Learned estimates of DFT results for possibly hypothetical materials (not first-principles results):

Within ML-DFT (r2SCAN), tetragonal Sc2Zr3Ag5 intermetallic (I4/mmm) is found to have a density of 7.50 g/cm³.